Estimates for ideal, clean interfaces

When a LaP(100) [Fm-3m]/Li3As(10-11) [P63/mmc] junction is calculated with ML-predicted r2SCAN+rVV10, the work of separation (WoS) is 0.97 J/m2.